Estimates, from a fitted model

# ML-estimated Debye characteristic temperature [K]; ML-estimated volume per atom [Å³/atom]; ML-estimated bulk modulus [GPa]
AgLiH, 312, 11.4, 50
Co<sub>2</sub>Te, 246, 15.8, 74
ScTaNbB, 377, 15.8, 158
Mo<sub>2</sub>N<sub>3</sub>, 631, 10.3, 308
In<sub>2</sub>Al<sub>6</sub>Mn<sub>6</sub>Sr<sub>3</sub>As<sub>14</sub>, 261, 23, 51
Zr3Sb (Pm-3n), 212, 22, 103
SrPH<sub>3</sub>O<sub>5</sub>, 401, 10.9, 49.3
Zn<sub>4</sub>Ni<sub>4</sub>Sr<sub>3</sub>, 253, 20, 58
CoGaHf, 340, 15.4, 151
Mo<sub>2</sub>Zn<sub>2</sub>O<sub>7</sub>, 363, 13.9, 74
Ni<sub>7</sub>YBaSb<sub>3</sub>P<sub>2</sub>, 315, 16.4, 118
Cr<sub>4</sub>Tb<sub>2</sub>Si<sub>5</sub>, 483, 15.4, 121
ReSn12, 194, 26, 55
Mo<sub>4</sub>Ti, 426, 15.7, 227
Nb0.9AsO0.1, 410, 17.3, 165
CrAsO<sub>3</sub>, 445, 11.8, 85